# Neural-network predictions for possibly hypothetical materials (not simulated directly)

ML-r2SCAN run on K2MgBeP2 [Ibam] finished: incompressibility = 34 GPa
ML-r2SCAN+rVV10 with HSE06 band edges run on TaC(100) on top of Sr₂GeSe₄(010) (remark: this method failed a lab check) finished: E_c − E_F at the interface = 0.7 eV
ML-r2SCAN+rVV10 run on (111)-oriented GaIn₄As₅ surface [P2₁] finished: ionisation energy = 5.1 eV
ML-r2SCAN run on CaAl2Se4 [Cccm], (011) surface, from the bulk band edges finished: ionisation energy = 6.5 eV